Machine-learning estimates for known or invented materials (not simulated directly).

* IrRh2Ta [P4/mmm, #123]: ML-DFT-r2SCAN intraband plasma frequency 5.7 eV
* Cu6MgY3La3S11 [Pc, #7]: ML-DFT-PBEsol estimated VBM–CBM gap 0.9 eV
* α-Ga2O3(0001)–TiRu interface: ML-DFT-r2SCAN interface energy E_int -0.4 J m-2
* Zr8Ag3Mg3 [Immm, #71]: ML-r2SCAN+rVV10 shear modulus of elasticity 36 GPa
* C19H15FO2 [P-1, #2]: ML-r2SCAN+rVV10 estimated VBM–CBM gap 2.8 eV
* AuIr2LaS [P4/nmm, #129]: ML-DFT-r2SCAN intraband plasma frequency 3.2 eV
* Sc5HfNi6 [Immm], neutral Sc vacancy, Sc-rich: ML-DFT-r2SCAN energy of formation 2.3 eV
* a-(P0.98Ta0.02)2O5: ML-r2SCAN+rVV10 (remark: a learned potential made the glass) tensile modulus 56 GPa
* V(110)/rock salt-type NbC(110) interface: ML-r2SCAN+rVV10 (remark: this method failed a lab check) ideal work of separation 5.5 J m-2
* Mo(110)/rutile-type ZnF2(110) interface: ML-r2SCAN+rVV10 (remark: this method failed a lab check) ideal work of separation 1.1 J m-2
* interface of LaGaO3 with CaxPb1−xHfO3 (x = 0.5) on a (001) PbZr0.5Ge0.5O3 substrate: an ML model of a dielectric-dependent hybrid+SOC (remark: this method failed a lab check) valence band lineup (LaGaO3 measured from Ca0.5Pb0.5HfO3) -1.1 eV
* cubic RbBr(100) with a hexagonal WC(11-20) overlayer: ML-r2SCAN+rVV10 with HSE06 band edges (remark: this method failed a lab check) φBn 1.4 eV
* (010) SnGaZnSb3 surface [Cm, #8], from the bulk band edges: ML-DFT-HSE06 VBM depth below vacuum 4.7 eV
* Sc (scandium) [Im-3m, #229], dilute Y impurity: ML-DFT-r2SCAN solution enthalpy referenced to the pure solute element 0.6 eV
* monolayer Sb2Te3 on Ca2N: ML-r2SCAN+rVV10 with HSE06 band edges (remark: this method failed a lab check) φBn -0.3 eV
* amorphous Ta53Cu26B21 oxide: ML-r2SCAN+rVV10 (remark: a learned potential made the glass) tensile modulus 80 GPa
* TiO5Se [C2/c, #15]: ML-DFT-HSE06 estimated VBM–CBM gap 4.3 eV
* (110) BaRb2GeO4 surface [P2_13, #198]: ML-DFT-r2SCAN VBM depth below vacuum 3.9 eV
* CuVSi [P-62m, #189]: ML-DFT-r2SCAN direction-averaged coefficient of linear thermal expansion (CLTE) at 300 K 11 10⁻⁶/K
* PbRuTi6S16 [P4_12_12, #92]: ML-r2SCANh high-frequency dielectric constant 12
* NiC4N6 (nickel(II) dicyanamide) [P4_2/mnm, #136]: ML-DFT-r2SCAN (remark: without LO-TO splitting) highest optical phonon frequency at Γ 2445 cm^-1
* Cd3HgTe4 [P-4m2, #115], In on the Cd site (In_Cd), in the growth limit that most favours this defect: ML-r2SCAN+rVV10 with HSE06 band edges (remark: further charges may be stable) midgap formation energy 0.0 eV
* (10-14) Ba2NF surface [R-3m, #166], from the bulk band edges: ML-DFT-r2SCAN VBM depth below vacuum 2.2 eV
* iron-strontium-boron amorphous alloy (75 at.% Fe, 6 at.% Sr and 19 at.% B): ML-DFT-r2SCAN (remark: a learned potential made the glass) energy of formation ΔEf 0.1 eV per atom
* In4SnSb2S [I-42m]: ML-r2SCAN+rVV10 bulk modulus B 45 GPa
* amorphous gallium-silver-selenium (39 at.% Ga, 21 at.% Ag and 40 at.% Se): ML-r2SCAN with HSE06's shift (remark: a learned potential made the glass; this method failed a lab check) estimated optical gap E_opt from Tauc extrapolation 0.9 eV
* a-Si-Sc-Mg-O (cation ratio Si:Sc:Mg = 50:47:3): ML-DFT-HSE06 (remark: a learned potential made the glass) estimated band gap Eg including band-tail states 5.6 eV
* cubic MgAl2O4(110) grown on orthorhombic Bi2Al4O9(001), lattice match 2: ML-r2SCAN+rVV10 with HSE06 band edges valence band lineup (MgAl2O4 measured from Bi2Al4O9) -1.1 eV
* amorphous As68Ti32 oxide: ML-DFT-HSE06 (remark: a learned potential made the glass) estimated band gap Eg including band-tail states 4.3 eV
* interface of InAs1−xSbx (x = 0.3125) with GaAs1−xSbx (x = 0.875) on a (001) GaSb substrate: ML-HSE06+SOC (remark: this method failed a lab check) valence band lineup (InAs0.6875Sb0.3125 measured from GaAs0.125Sb0.875) -0.2 eV
* (121) Ga5Ru2Fe3Nb2Co3 surface [Imm2, #44]: ML-DFT-PBEsol surface energy per unit area 2.4 J m-2
* amorphous strontium-tellurium-sulfur (23 at.% Sr, 20 at.% Te and 57 at.% S): ML-r2SCAN with HSE06's shift (remark: a learned potential made the glass; this method failed a lab check) estimated optical gap E_opt from Tauc extrapolation 1.6 eV